Surrogate-model predictions

[ML-r²SCAN+rVV10] Mg(10-11) on Ga(111): work of separation W_sep = 1.62 J m-2
[ML-r²SCAN+rVV10] Ti2O(01-11) on Pt(111): work of separation W_sep = 5.03 J m-2
[ML-r²SCAN+rVV10] ThNi2(0001) on cubic ZrO2(110) (remark: this method failed a lab check: work of separation): work of separation W_sep = 1.95 J m-2
[ML-r²SCAN+rVV10] Fm-3m HoAs(100) on C2221 BaNb2O6(021) (remark: this method failed a lab check: work of separation): work of separation W_sep = 0.69 J m-2
[ML-r²SCAN+rVV10] BiI3(0001) on Bi2SiO5(100): work of separation W_sep = 0.26 J m-2
[ML-r²SCAN+rVV10] CaAg(010) on Nb5Ge3(110): work of separation W_sep = 2.11 J m-2
[ML-r²SCAN+rVV10] tetragonal HfO2(001) on cubic ZnS(100): work of separation W_sep = 0.41 J m-2
[ML-r²SCAN+rVV10] SrPd2(100) on PaIr3(100): work of separation W_sep = 3.32 J m-2